These calculated values have been blurred a little, so none is exact

| Compound | Space group | Case | Functional | Remark | Result |
|---|---|---|---|---|---|
| quartz-type GeO2 | - | substitutional Mg on the Ge sublattice | approximate HSE06 | the host may rearrange around Mg_Ge(0) | distance of the 0/-1 level below the conduction band 3.19 eV |
| w-AlN | - | nearest-neighbour configuration of substitutional Zr on the Al site and an empty Al lattice site | approximate HSE06 | v_Al can rearrange into a lower defect | binding energy (positive if they attract) (Zr_Al(+1) + v_Al(-3) → Zr_Al–v_Al(-2)) 2.54 eV |
| Si2N2O | Cmc21 | Al_Si-O_N pair | approximate HSE06 | - | fixed-charge binding energy for Al_Si(-1) + O_N(+1) → Al_Si–O_N(0) 1.67 eV |
| diamond | - | first-neighbour pair formed by Al on the C sublattice and the Al_C substitutional defect | approximate HSE06 | - | (+1/0) level measured from the valence band maximum 0.49 eV |
| α-quartz SiO2 | P3221 | As_Si-Hf_Si pair | approximate HSE06 | As_Si–Hf_Si(-1) has rearranged away from the named sites; the host may rearrange around As_Si–Hf_Si(-1) | complex binding energy, As_Si(-1) + Hf_Si(0) → As_Si–Hf_Si(-1) 1.29 eV |
| m-HfO2 | - | Sc on the Hf sublattice next to a vacancy left by a missing O atom | approximate HSE06 | - | neutral binding energy 4.3 eV |
| α-Al2O3 | - | Zr_Al substitutional defect immediately neighbouring the Cl-on-O substitution | approximate HSE06 | - | binding energy in the neutral charge state 1.96 eV |
| diamond cubic Si | Fd-3m | Au on Si's site next to Bi on Si's site | approximate HSE06 | at or just beyond a band edge in HSE06 | position of the -1/-2 level above the VBM 1.66 eV |
| rock-salt ZrN | - | Al substituting Zr and migrating via a Zr vacancy | approximate r2SCAN | The lowest form has the vacancy as far from the guest as the definition allows, so they may repel, and be kept together only by the definition | activation energy for migration (in all three dimensions) 4.59 eV |
| rhombohedral LaAlO3 | - | nearest-neighbour configuration of a single Mg atom replacing Al and the Mg-on-Al substitution | approximate HSE06 | the host may rearrange around Mg_Al–Mg_Al(+1) | reaction energy gain for Mg_Al(0) + Mg_Al(+1) → Mg_Al–Mg_Al(+1) 0.56 eV |
| hexagonal GaN | - | Fe on Ga's site next to interstitial H | approximate HSE06 | - | transition level for +1/0 relative to the VBM 1.41 eV |
| monoclinic ZrO2 | - | hafnium on the zirconium site beside carbon in place of one oxygen atom | approximate HSE06 | - | pair binding energy (C_O(+1) + Hf_Zr(0) → C_O–Hf_Zr(+1)) 0.08 eV |
| monoclinic Ga2O3 | - | C on O's site next to S on O's site | approximate HSE06 | - | binding energy with the Fermi level at the conduction band's bottom 0.37 eV |
| Hf0.5Zr0.5O2 in hafnia's polar orthorhombic form, with Hf and Zr in alternate (001) planes | - | Ge interstitial [+4] | approximate r2SCAN | - | long-range migration barrier (along [1 0 0]) 2.37 eV |
| GaP | F-43m | O migration by the interstitial mechanism, zinc-blende, charge 0 | approximate r2SCAN | - | kinetic barrier to long-range diffusion (in all three dimensions) 2.69 eV |
| SiGe, ordered as zinc blende (the real alloy is random) | - | C replacing a Si atom paired with an extra, interstitial H atom | approximate HSE06 | C_Si–H_i can rearrange into a lower defect; C_Si(0) can rearrange into a lower defect | charge-neutral pair binding energy 0.96 eV |
| bixbyite In2O3 | - | W at a site normally held by In and the C-on-O substitution on neighbouring sites | approximate HSE06 | the host may rearrange around C_O–W_In(+8); C_O–W_In(+8) may not be converged; C_O(+6) may not be converged; a level of C_O–W_In may be missing | pair binding energy for a Fermi level at the host's own trapped hole's level -6.26 eV |
| GaAs | - | W interstitial [+2], zinc-blende, unpaired electrons: 2 | approximate HSE06 | The search reached its limit of time before it had tried every likely hop, so a lower path is likelier than usual; If the spin changes on the way, to 4 unpaired electrons, the barrier in r2SCAN could be as low as 1.17 eV; If the spin changes on the way, to 4 unpaired electrons, the barrier in HSE06 could be as low as 1.24 eV | migration barrier (in all three dimensions) 1.5 eV |
| cubic Y2O3 | Ia-3 | one Al atom in place of a host Y atom in the first coordination shell of Ge on the Y sublattice | approximate HSE06 | some electrons of Al_Y–Ge_Y(-3) may be the host's own; some electrons of Ge_Y(-3) may be the host's own | charge-conserving binding energy for Al_Y(0) + Ge_Y(-3) → Al_Y–Ge_Y(-3) 0.3 eV |
| GaSb | F-43m | Pt atom at an interstitial site with charge 0, zinc-blende | approximate HSE06 | - | migration enthalpy (in all three dimensions) 1.09 eV |
| rock-salt MgO | - | complex of a H atom at an interstitial site and a H interstitial | approximate HSE06 | - | transition level above valence band (0/-2) 5.62 eV |
| SrTiO3 | - | Na atom at an interstitial site, q = +1, tetragonal | approximate HSE06 | - | energy barrier for diffusion (excluding formation) (in all three dimensions) 0.81 eV |
| rutile SnO2 | - | aluminum at a tin site paired with a niobium atom occupying a tin site | approximate HSE06 | - | binding energy (positive if they attract) (Fermi level at the conduction band's bottom) 0.75 eV |
| BN | - | Co_i(+1), zinc-blende, unpaired electrons: 2 | approximate HSE06 | - | diffusion barrier (in all three dimensions) 1.57 eV |
| hafnon, HfSiO4 | - | N on the O sublattice immediately neighbouring Si at a site normally held by Hf | approximate HSE06 | - | binding energy of the -2 complex 0.62 eV |
| β-Si3N4 | P63/m | nearest-neighbor pair of Ti replacing a Si atom and substitutional P on the Si sublattice | approximate HSE06 | - | transition level above valence band (0/-2) 4.71 eV |